compound	method	remark	formation energy per atom (E_form) [eV atom⁻¹]
amorphous Ta65Nb25Bi10 oxide	ML-r2SCAN+rVV10	a learned potential made the glass	-2.9